Estimates from a network trained on simulations for possibly hypothetical materials

amorphous SiO2/HfO2 with an oxide layer of 75% W and 25% Eu was studied in ML-r2SCAN (remark: a learned potential made the glass; this method failed a lab check; the HfO2 is largely crystalline), where its threshold-voltage change (ΔV_TH) equals -0.247 V. Within ML-r2SCAN, Fr3Mg2Tl3ZnF12 (#4) is found to have a hole effective mass m_h* of 3.6 m_e. Within ML-r2SCAN+rVV10 with HSE06 band edges, cubic ZnGa2O4(110)/trigonal ZrS2(0001) is found to have an E_v(ZnGa2O4) - E_v(ZrS2) of -1.67 eV. Within ML-r2SCAN, Sr3Ge2Mo6O15 (#43) is found to have a shear modulus of 49.0 GPa. Within ML-r2SCAN with HSE06 band edges, the AlGaN2(000-1)/LaTe interface (remark: this method failed a lab check) is found to have an electron Schottky barrier of 2.19 eV. Within ML-r2SCAN, GaNbO4 (#13) is found to have a r2SCAN electronic dielectric constant of 4.99. Within ML-r2SCAN+rVV10 with HSE06 band edges, cubic GaSb(100)/hexagonal YCuO2(11-22) is found to have an E_v(GaSb) - E_v(YCuO2) of 2.25 eV. The (104) surface of YSc2Pd9 (P4/mmm) was studied in ML-r2SCAN+rVV10, where its vacuum work function equals 4.35 eV. Within an ML model of a dielectric-dependent hybrid + spin-orbit coupling, the LaGaO3/LaxY1−xScO3 (x = 0.5) heterojunction, coherently strained to (001)-oriented SrHfO3 (remark: this method failed a lab check) is found to have an E_v(LaGaO3) - E_v(La0.5Y0.5ScO3) of 0.08 eV. Within ML-r2SCAN, Mn2Ir3Al2 (#139) is found to have a K_0 of 201 GPa. The (20-1) facet of Sr7Bi2S10 (#5) was studied in ML-r2SCAN+rVV10, where its E_surf equals 0.59 J m-2. Within ML-r2SCAN, the (10-10) facet of Au2Rh3 (#194) is found to have a vacuum work function of 5.15 eV.